Approximate values from a learned model for possibly hypothetical materials (not first-principles results).

crystal; functional; remark; E_form [eV per atom]
a-Sn0.42Ga0.25Zn0.2In0.13O1.61; ML-r²SCAN+rVV10; a learned potential made the glass; -1.8